Approximate values from a learned model (not simulated directly).

Calculations on In2GaN3 in Cm, No. 8 with ML-GW (G0W0 from r2SCAN) yield a predicted minimum direct band gap of 1.19 eV.

With ML-hybrid DFT (HSE06), we obtain for CeHI2 in R3m a predicted minimum direct band gap of 3.45 eV.

Calculations on nickel carbonate (NiCO3) in Pna21, No. 33 with ML-hybrid DFT (HSE06) yield a predicted minimum direct band gap of 5.16 eV.

Calculations on Cs3B(AsO4)2 in P-3m1 with ML-DFT (r2SCAN) yield a predicted minimum direct band gap of 4.75 eV.

With ML-DFT (r2SCAN), we obtain for CsSe(O2)2NF in P212121, No. 19 a predicted minimum direct band gap of 3.69 eV.

Calculations on Tl3AgSe2 in P21/c, No. 14 with ML-r2SCAN+rVV10 yield a predicted minimum direct band gap of 0.87 eV.

With ML-hybrid DFT (HSE06), we obtain for BaLaNiRuO6 in I-4, No. 82 a predicted minimum direct band gap of 2.58 eV.

With ML-hybrid DFT (HSE06), we obtain for BaZnB12O8N8 in C2, No. 5 a predicted minimum direct band gap of 5.62 eV.

With ML-hybrid DFT (HSE06), we obtain for Li8TiS6 in P63cm, No. 185 a predicted minimum direct band gap of 3.45 eV.

Calculations on NiLiNbO4 in I-4 with ML-hybrid DFT (HSE06) yield a predicted minimum direct band gap of 4.70 eV.

With ML-HSEsol, we obtain for NaVN2 in I-42d, No. 122 a predicted minimum direct band gap of 2.46 eV.

Calculations on BaSiN2 in C2/c, No. 15 with ML-DFT (r2SCAN) yield a predicted minimum direct band gap of 3.07 eV.

With ML-HSEsol, we obtain for LaInS3 in Pna21, No. 33 a predicted minimum direct band gap of 2.68 eV.

With ML-r2SCAN+rVV10, we obtain for C16H16Cl2Se2O3 in P-1, No. 2 a predicted minimum direct band gap of 2.59 eV.

With ML-DFT (r2SCAN), we obtain for K2Mg3H8 in C2/m, No. 12 a predicted minimum direct band gap of 4.22 eV.

Calculations on MgGaBrF4 in P4/ncc, No. 130 with ML-hybrid DFT (HSE06) yield a predicted minimum direct band gap of 4.81 eV.

Calculations on O10H12Br4CoB2 in P-1, No. 2 with ML-r2SCAN+rVV10 yield a predicted minimum direct band gap of 2.27 eV.

With ML-hybrid DFT (HSE06), we obtain for BaScAl3O7 in Cmm2, No. 35 a predicted minimum direct band gap of 6.32 eV.

With ML-hybrid DFT (HSE06), we obtain for Rb2WBr4F2 in C2/m a predicted minimum direct band gap of 1.95 eV.

Calculations on Fr4Cs2Li3P3S12 in P-1, No. 2 with ML-r2SCANh yield a predicted minimum direct band gap of 3.72 eV.

Calculations on Na2AgAsO4 in Pmn21, No. 31 with ML-hybrid DFT (HSE06) yield a predicted minimum direct band gap of 3.39 eV.

Calculations on La3AlGa2P6 in P212121, No. 19 with ML-hybrid DFT (HSE06) yield a predicted minimum direct band gap of 0.85 eV.

Calculations on BiNi2LaRe2O14 in P3 with ML-r2SCAN+U+rVV10 yield a predicted minimum direct band gap of 1.99 eV.

With ML-hybrid DFT (HSE06), we obtain for La4C7 in P21/c, No. 14 a predicted minimum direct band gap of 0.89 eV.